Estimates from a network trained on simulations for materials that may not exist

ML-r2SCAN+D4 run on orthorhombic Mn₂NbGa₃As₆ (Pnma) finished: Young's modulus = 113 GPa
ML-r2SCAN meta-GGA run on monoclinic O₂NiC (C2/m) finished: Young's modulus = 96 GPa
ML-r2SCAN+rVV10 run on rhombohedral Sr₃BeIn₂PbSe₈ (R-3m) finished: Young's modulus = 59 GPa
ML-r2SCAN+rVV10 run on SrIr2Sb2 (C2/c) finished: Young's modulus = 92 GPa